ML estimates for known or invented materials (not first-principles results).

Zr₃Co/ZnS(001) contact | ML-DFT (r2SCAN) | interface energy -0.9 J/m^2
TaB/CdSe(0001̄) contact | ML-DFT (r2SCAN) | interface energy 1.6 J/m^2
IrSn on AlSb(001) | ML-DFT (r2SCAN) | interface energy 0.4 J/m^2
Y₃Ge₅/AlGaN₂(101̄0) contact | ML-DFT (r2SCAN) | interface energy 0.6 J/m^2
PdSi/Ga₂AsSb(110) contact | ML-DFT (r2SCAN) | interface energy 0.5 J/m^2
AuCu on diamond(110) | ML-DFT (r2SCAN) | interface energy 4.6 J/m^2
RhPb/GaP(100) contact | ML-DFT (r2SCAN) | interface energy 0.6 J/m^2
ZrGe₂/AlN(101̄0) contact | ML-DFT (r2SCAN) | interface energy 1.8 J/m^2
ZrC/GaAs(110) contact | ML-DFT (r2SCAN) | interface energy 0.3 J/m^2
Ni₃Al/F-terminated diamond(100) contact | ML-DFT (r2SCAN) | interface energy -2.1 J/m^2
Zr₂Si/3C-SiC(100) contact | ML-DFT (r2SCAN) | interface energy 2.0 J/m^2
Ti₂AlC/InP(100) contact | ML-DFT (r2SCAN) | interface energy -0.4 J/m^2
HfGa₃/GaP(110) contact | ML-DFT (r2SCAN) | interface energy 1.0 J/m^2
VPd2 on CdSe(0001) | ML-DFT (r2SCAN) | interface energy 0.6 J/m^2
InBi/β-Ga₂O₃(001) contact | ML-DFT (r2SCAN) | interface energy 1.1 J/m^2
PdCu/Ga₂AsSb(110) contact | ML-DFT (r2SCAN) | interface energy -0.2 J/m^2